Estimated by a model fitted to DFT

crystal & space group & case & theory & remark & result \\
\hline
wurtzite ZnO & - & vacancy of Zn next to interstitial N & ML-predicted HSE06 & - & energy gain upon v_Zn(0) + N_i(+2) → v_Zn–N_i(+2) 3.58 eV \\
monoclinic HfO2 & P21/c & Ca_Hf-N_i pair & ML-estimated HSE06 & shallow levels aren't counted & energy of the +3/+1 transition above the valence band top 0.55 eV \\
4H-SiC & P63mc & F in place of one Si atom paired with a Fe_C substitution & surrogate HSE06 & shallow levels aren't counted & thermodynamic charge transition level (-1/-2) from the valence band 2.66 eV \\
MgO & - & Fe_Mg bound to a nearest-neighbour Mg vacancy in the -1 charge state, rock-salt & estimated r2SCAN & - & migration barrier 2.23 eV \\